Estimates, from a fitted model

Each compound, then its ML-estimated bulk modulus K [GPa]
Cr2PdO4: 170
K₂VSiO₅: 62
PdPb₃: 58
NaH₂: 17
Y₀.₉₄Sc₀.₀₆IrGe: 140
KNiBr₃: 20
Ca₈H₈Mo₃O₂₀: 56
Ti₂NbIn: 120
Y₄Bi₃N₄: 71
Ca₁.₀₁Sn₁.₀₁Fe₀.₀₁Ti₀.₀₇₈₄Ir₀.₉₀₁₆O₅: 140
Ag₃SeF₇: 31
Br₁₃N₂: 9
AuH₂: 41
FeSn(OH)₆: 66
PTaO₄: 78
NaV(GeCl₃)₂: 16
CdFeSBr₂Cl: 25
Os₀.₆₉Re₀.₃₁: 400
Zr₅C₄O: 220
NdCu₁.₀₄₉₄Ag₀.₀₁₀₆As₂: 90
Re₀.₄₇W₀.₅₃B₂: 340
VRu₂: 260
MgTi₃N₄: 250
Cd₀.₇₈Ni₀.₂₂S: 62
MgSi0.94C0.06O3: 140
Sn₅Pd₂: 90
MgAl2VO6: 160
K₂FeI₅O₁₅: 33
BaH6Ni2: 51
GdRu₄Sb₁₂: 100
Mo₃.₆₂Mn₁.₃₈Ge₃: 200
LiIn₂: 40